Estimated by a model fitted to DFT

ML-estimated HSE06 run on monoclinic HfO2, nearest-neighbor pair of a N interstitial and Al substituting for Hf finished: fixed-charge binding energy for Al_Hf(+1) + N_i(+3) → Al_Hf–N_i(+4) = 2.31 eV
ML-HSE06 run on 3C-SiC, substitutional F on the C site and a single B atom replacing Si on neighbouring sites finished: neutral binding energy = 3.57 eV
estimated HSE06 run on m-ZrO2, N_O-K_i pair (remark: shallow levels aren't counted) finished: distance of the +6/+5 level below the conduction band = 4.4 eV
ML-estimated HSE06 run on bixbyite In2O3, Hf on In's site next to a vacancy of In finished: binding energy of the -2 complex = 1.51 eV